# Neural-network predictions for known or invented materials (not calculations)

compound & symmetry & functional & lowest plasmon frequency [eV] \\
\hline
ErRh4Zn2Sn & P4/mmm & ML-r2SCAN & 14.8 \\
CaMg3Ag4 & P4/mmm & ML-r2SCAN & 8.4 \\
Sr2Na4Co3 & Cmce & ML-r2SCAN & 7.2 \\
NdTaGa4Co7Ge2 & P2/m & ML-r2SCAN & 17.0 \\
SrY3Mg4Pd4 & P-3m1 & ML-r2SCAN & 10.6 \\
SmIrAl & P6_3/mmc & ML-r2SCAN & 15.1 \\
LaRu2PdGa4 & R-3m & ML-r2SCAN & 14.8 \\
Ca2GeC & I-42d & ML-r2SCAN & 11.2 \\
Hf3NiZn2 & P4/mmm & ML-r2SCAN & 15.8 \\
Be2P3Os3Pd4Rh3 & P-3 & ML-r2SCAN & 21.3 \\
BaCaB12 & Fm-3m & ML-r2SCAN & 1.3 \\
La3Y7Ni4Ir21 & I-43m & ML-r2SCAN & 13.4 \\